Within ML-r²SCAN, EuRh$_3$Si$_2$ in P6/mmm, no. 191 is found to have an elastic constant (C33) of 325 GPa.
Y7Sc3Al27Ni25 in C222 was studied in ML-r²SCAN, where its elastic constant (C33) equals 226 GPa.
Sr2Cu4ZnSi3 in P-4m2 was studied in ML-r²SCAN, where its elastic constant (C33) equals 126 GPa.
In$_7$Si$_2$ in P2$_1$/c, no. 14 was studied in ML-r²SCAN, where its elastic constant (C33) equals 65 GPa.
Within ML-r²SCAN, Zr4InGe in I422 is found to have an elastic constant (C33) of 194 GPa.
Au$_3$Ca$_2$Si in Pmm2, no. 25 was studied in ML-r²SCAN, where its elastic constant (C33) equals 114 GPa.
Within ML-r²SCAN, GeKNO in Pca2$_1$, no. 29 is found to have an elastic constant (C33) of 197 GPa.
Within ML-r²SCAN, Ti2Co2Ir3Pt in Cmcm is found to have an elastic constant (C33) of 370 GPa.
Al$_2$GaGe$_2$IrSc$_3$ in Amm2, no. 38 was studied in ML-r²SCAN, where its elastic constant (C33) equals 225 GPa.
Ir$_6$O$_{24}$V$_5$Zr in P1, no. 1 was studied in ML-r²SCAN+U, where its elastic constant (C33) equals 248 GPa.
Within ML-r²SCAN, YMn4Ga4Pt4 in I4/mmm is found to have an elastic constant (C33) of 184 GPa.
Within ML-r²SCAN, Zr3Zn2IrAl3 in P-62m is found to have an elastic constant (C33) of 210 GPa.